# Properties predicted by machine learning for materials that may not exist

MnO6WY (Pna2_1, no. 33) / ML-r2SCAN+U (remark: without LO-TO splitting) / top optical phonon: 866 cm-1
As2FInRa2 (Pbam, no. 55) / ML-r2SCAN+rVV10 / energy of formation: -1.80 eV/atom
Au3Cu3Sr (Pmmn, no. 59) / ML-DFT (r2SCAN) / phonon-limited resistivity at 300 K: 12.0 μΩ cm
C6Ca3Mg2P4Y (P3m1, no. 156) / ML-DFT (r2SCAN) / plasma frequency: 2.86 eV
O6ReTi2 (P4_2/mnm, no. 136) / ML-DFT (r2SCAN) / predicted band gap: 0.39 eV
BiCu3O4 (P-1, no. 2) / ML-DFT (r2SCAN) / hole mass: 2.81 m_e
PtTe contact to ML molybdenum diselenide / ML-r2SCAN+rVV10 with HSE06 band edges (remark: this method failed a lab check) / electron barrier: 1.01 eV
Ni3Sb on AlN(000-1) / ML-r2SCAN with HSE06 band edges (remark: this method failed a lab check) / electron barrier: 3.32 eV
Sc6NiP2 (P-62m) / ML-DFT (r2SCAN) / bulk modulus: 92 GPa
amorphous SiO2/HfO2 stack with an oxide layer whose cations are 50% lithium and 50% lanthanum at a combined areal density of 3.6×10¹⁴ cm⁻² / ML-DFT (r2SCAN) (remark: a learned potential made the glass; this method failed a lab check; the HfO2 is largely crystalline) / threshold shift: -0.775 V
Sc3RuC4/InAlP2(110) Schottky junction / ML-DFT (r2SCAN) / interface energy: -0.19 J/m²
amorphous W at 3.289 g/cm³ / ML-r2SCAN+rVV10 (remark: a learned potential made the glass) / formation energy: 0.53 eV/atom